Output of a DFT surrogate.

Mn2TiO4 [Pbam], (101) surface, from the bulk band edges | ML-HSE06 | ionization potential: 4.99 eV
PtS₂(0001) [P3̄m1] on top of Al₂O₃(112̄3) [R3̄c] | ML-r²SCAN+rVV10 with HSE06 band edges | valence-band offset (PtS₂ minus Al₂O₃): 1.19 eV
Zr₃₂B₈C₃N₂₁ [R3̄m] | ML-r²SCAN | formation enthalpy: -1.62 eV per atom
VO(SO4) [P4/n] | ML-r²SCAN+U+rVV10 (remark: without LO-TO splitting) | highest-frequency Γ mode without LO–TO splitting: 1196 cm^-1
CaSe [Fm-3m], Li on Ca's site | ML-HSE06 (remark: further charges may be stable) | donor level (1+/0) above E_v: 0.01 eV
amorphous SiO₂/HfO₂ with a mixed-oxide dipole layer (75% Cs, 25% Rb) | ML-r²SCAN (remark: a learned potential made the glass; this method failed a lab check; the HfO2 is largely crystalline) | change in threshold voltage: -2.193 V
amorphous Cu62Hf21Ti17 oxynitride with 50% N | ML-r²SCAN (remark: a learned potential made the glass) | zero-frequency dielectric constant: 21.4
a-Ga₀.₉La₀.₁O₁.₀₉N₀.₂₇ deposited on GaN | ML-r²SCAN with hybrid band edges (remark: a learned potential made the glass; this method failed a lab check) | electron barrier height: 0.43 eV
Sm₃Dy₅O₁₂ [P1] | ML-HSE06 | ε_∞: 3.62
Ca5Gd4Ta2O16 [R3] | ML-r²SCAN and HSE06 | static dielectric constant: 22.5
Hf₃Nb₁₆C₃N₁₀ [Pm], (010) face | ML-r²SCAN | electron work function: 3.51 eV
P₁₄H₁₄Br₂N₄Zn [P2₁] | ML-HSE06 | estimated band-gap energy: 3.65 eV